ordered Mg0.5Zn0.5Ag3 (C2/m, #12) by ML-DFT-r2SCAN -> elastic stiffness C13 65 GPa
Sc3Al6Te8Pd23 (P-6m2) by ML-DFT-r2SCAN -> elastic stiffness C13 84 GPa
CaBi2Ga4 (C2/c, #15) by ML-DFT-r2SCAN -> elastic stiffness C13 26 GPa
Na4ZnNi6Bi5 (P2_1/m, #11) by ML-DFT-r2SCAN -> elastic stiffness C13 36 GPa
Ta2Mn3NbRu6 (P-6m2) by ML-DFT-r2SCAN -> elastic stiffness C13 152 GPa
YSc2MgZn4 (P-6m2, #187) by ML-DFT-r2SCAN -> elastic stiffness C13 33 GPa
Na3WO(SH)S3 (Pmn2_1, #31) by ML-r2SCAN+rVV10 -> elastic stiffness C13 15 GPa
Pd15ZnBi4 (P4/mmm, #123) by ML-DFT-r2SCAN -> elastic stiffness C13 122 GPa
Pd7Ca3 (P3, #143) by ML-DFT-r2SCAN -> elastic stiffness C13 73 GPa
Ti4MoCo3 (P4/mmm, #123) by ML-DFT-r2SCAN -> elastic stiffness C13 110 GPa
YAuZr2Al (Imm2) by ML-DFT-r2SCAN -> elastic stiffness C13 72 GPa
CdRe2O8 (C2/m) by ML-r2SCAN+U+rVV10 -> elastic stiffness C13 11 GPa
SrNiSi3 (I4mm, #107) by ML-DFT-r2SCAN -> elastic stiffness C13 60 GPa
ordered Zr0.5Ti0.5Pd2Al (P-6m2, #187) by ML-DFT-r2SCAN -> elastic stiffness C13 113 GPa
CaRh3Sb4 (Fmmm, #69) by ML-DFT-r2SCAN -> elastic stiffness C13 74 GPa
Ti12Cr4Ga2GeSe3S27 (Imm2, #44) by ML-DFT-r2SCAN -> elastic stiffness C13 40 GPa
ZnIn5Ga (P4/mmm) by ML-DFT-r2SCAN -> elastic stiffness C13 43 GPa
ZrMoMn (Imma, #74) by ML-DFT-r2SCAN -> elastic stiffness C13 103 GPa
Sr2Mn2SiTc7P4 (P-3m1, #164) by ML-DFT-r2SCAN -> elastic stiffness C13 68 GPa
Y16Ag3Ge2IrPt (P2/m, #10) by ML-DFT-r2SCAN -> elastic stiffness C13 44 GPa
Zr2CuGe3 (Amm2, #38) by ML-DFT-r2SCAN -> elastic stiffness C13 78 GPa
PtSi3P2 (P1, #1) by ML-DFT-r2SCAN -> elastic stiffness C13 76 GPa
TiNbCAs (P6_3mc, #186) by ML-DFT-r2SCAN -> elastic stiffness C13 135 GPa
Y2PtSb2 (C2/m, #12) by ML-DFT-r2SCAN -> elastic stiffness C13 52 GPa